PdGeAs2 (P-3m1) was studied in ML-r2SCAN+rVV10, where its estimated band gap E_g equals 0.00 eV.